Estimates for ideal, clean interfaces

Within ML-predicted r2SCAN+rVV10, YbIn (110) grown on Ru7B3 (11-20) is found to have an interfacial work of separation of 3.48 J/m^2. Within ML-predicted r2SCAN+rVV10, a film of Ni (001) on TaN-ended tungsten carbide-type TaN (10−11) (remark: this method has passed no lab check, and failed one on pairs that react) is found to have an interfacial work of separation of 4.07 J/m^2. Pbam Ru5Si3(110) on R-3c AlF3(10-14) was studied in ML-predicted r2SCAN+rVV10 (remark: this method failed a lab check: work of separation), where its interfacial work of separation equals 0.64 J/m^2. Within ML-predicted r2SCAN+rVV10, ZrTe (10-11) grown on RbTmO2 (10-14) (remark: this method failed a lab check: work of separation) is found to have an interfacial work of separation of 1.38 J/m^2. Tb (0001) grown on MoB2 (10-14) was studied in ML-predicted r2SCAN+rVV10, where its interfacial work of separation equals 3.86 J/m^2. Within ML-predicted r2SCAN+rVV10, CoAl(110) on Ga2O3(100) (β-gallia structure) (remark: this method failed a lab check: a work of adhesion's change between two substrates) is found to have an interfacial work of separation of 0.87 J/m^2. PtTe (0001) grown on NiGe (011) was studied in ML-predicted r2SCAN+rVV10, where its interfacial work of separation equals 0.94 J/m^2. Within ML-predicted r2SCAN+rVV10, Fm-3m TbTe(100) on Cmcm TaB(001) is found to have an interfacial work of separation of 2.02 J/m^2. Within ML-predicted r2SCAN+rVV10, Fd-3m PrPt2(100) on I41/amd ScVO4(101) (remark: this method failed a lab check: work of separation) is found to have an interfacial work of separation of 1.88 J/m^2. HoHg (110) grown on TiH2 (112) was studied in ML-predicted r2SCAN+rVV10, where its interfacial work of separation equals 2.08 J/m^2. Within ML-predicted r2SCAN+rVV10, RhSi (110) grown on InGaO3 (10-12) (remark: this method failed a lab check: work of separation) is found to have an interfacial work of separation of 2.04 J/m^2. Within ML-predicted r2SCAN+rVV10, cubic CdSe (100) grown on CoO (100) is found to have an interfacial work of separation of 0.9 J/m^2. a film of K (110) on ε-TaN-type TaN (11−20) was studied in ML-predicted r2SCAN+rVV10 (remark: this method has passed no lab check, and failed one on pairs that react), where its interfacial work of separation equals 1.09 J/m^2. TiRu (110) grown on cubic C (111) was studied in ML-predicted r2SCAN+rVV10 (remark: this method failed a lab check: work of separation), where its interfacial work of separation equals 6.01 J/m^2. PtGe2 (101) grown on Ti3Al (10-10) was studied in ML-predicted r2SCAN+rVV10, where its interfacial work of separation equals 3.55 J/m^2. Within ML-predicted r2SCAN+rVV10, P21/m In6S7(100) on I4/mmm Dy2O2Te(103) is found to have an interfacial work of separation of 0.93 J/m^2. Fm-3m Na2O(111) on R-3m RbHoO2(10-14) was studied in ML-predicted r2SCAN+rVV10, where its interfacial work of separation equals 0.57 J/m^2. Al (110) grown on Sb (01-15) was studied in ML-predicted r2SCAN+rVV10, where its interfacial work of separation equals 0.91 J/m^2. Within ML-predicted r2SCAN+rVV10, Cu2SnTe3 (121) grown on SiS2 (100) (remark: this method failed a lab check: work of separation) is found to have an interfacial work of separation of 0.17 J/m^2. LaVO4 (001) grown on LuNbO4 (010) was studied in ML-predicted r2SCAN+rVV10, where its interfacial work of separation equals 1.28 J/m^2. Within ML-predicted r2SCAN+rVV10, TiSi2 (021) (Cmcm) grown on DyCl3 (010) (remark: this method failed a lab check: work of separation) is found to have an interfacial work of separation of 0.25 J/m^2. Within ML-predicted r2SCAN+rVV10, HfN (100) grown on V (100) is found to have an interfacial work of separation of 3.31 J/m^2. YNiBi (100) grown on BaF2 (110) was studied in ML-predicted r2SCAN+rVV10, where its interfacial work of separation equals 0.72 J/m^2. Pd2B (010) grown on Co2Si (100) was studied in ML-predicted r2SCAN+rVV10, where its interfacial work of separation equals 4.18 J/m^2. Within ML-predicted r2SCAN+rVV10, InGaSb2 (100) [zincblende (110)] grown on Zn2V2O7 (021) is found to have an interfacial work of separation of 0.76 J/m^2. Within ML-predicted r2SCAN+rVV10, Co2MnGe (100) grown on CuAl2 (101) is found to have an interfacial work of separation of 4.13 J/m^2. I41md NbP(001) on Im-3m Fe(110) was studied in ML-predicted r2SCAN+rVV10, where its interfacial work of separation equals 4.38 J/m^2. PrH2 (111) grown on MgCl2 (0001) was studied in ML-predicted r2SCAN+rVV10 (remark: this method failed a lab check: work of separation), where its interfacial work of separation equals 0.19 J/m^2. ZrW2 (110) grown on cubic La (100) was studied in ML-predicted r2SCAN+rVV10, where its interfacial work of separation equals 3.23 J/m^2. Within ML-predicted r2SCAN+rVV10, Cu3Al (100) grown on Cs (111) is found to have an interfacial work of separation of 0.83 J/m^2. Within ML-predicted r2SCAN+rVV10, HgCdO2 (11-1) grown on RuGe (100) is found to have an interfacial work of separation of 1.52 J/m^2. Within ML-predicted r2SCAN+rVV10, Mn3Ga (001) grown on As2Te3 (001) (remark: this method failed a lab check: work of separation) is found to have an interfacial work of separation of 2.36 J/m^2.